| Crystal | Symmetry | Method | Bulk modulus [GPa] |
|---|---|---|---|
| La2MnIr2 | Immm | ML-r2SCAN meta-GGA | 100 |